Formula; Space group; System; Functional; Remark; Result
CuZnTe2; R3m; -; ML-r2SCAN+rVV10; -; shear modulus 14.3 GPa
NaMo(HAsO₄)(AsO₄); Pc, no. 7; -; ML-r2SCAN+U; -; predicted band gap 2.85 eV
SrLaScO₄; C2, no. 5; -; ML-r2SCAN+rVV10; -; predicted band gap 3.99 eV
ordered Ga₀.₇₅Al₀.₂₅P; P-43m, no. 215; oxygen-for-phosphorus substitution; ML-r2SCAN with HSE06 band edges; further charges may be stable; transition level above valence band (+1/0) 1.30 eV
ML InSe/Zn(10-10); -; -; ML-r2SCAN+rVV10; -; unrelaxed work of separation 0.33 J/m²
amorphous SiO2/HfO2 with an oxide layer of 75% Ba and 25% Na; -; -; ML-r²SCAN; "a learned potential made the glass; this method failed a lab check; the HfO2 is largely crystalline"; threshold shift -1.452 V
a-Si₀.₆B₀.₂₃La₀.₁₇O₁.₈; -; -; ML-r2SCAN+rVV10; a learned potential made the glass; Young's modulus 56 GPa
zinc rhodium oxide spinel; -; hydrogen interstitial defect; ML-r2SCAN with HSE06 band edges; further charges may be stable; transition level above valence band (0/-1) 2.43 eV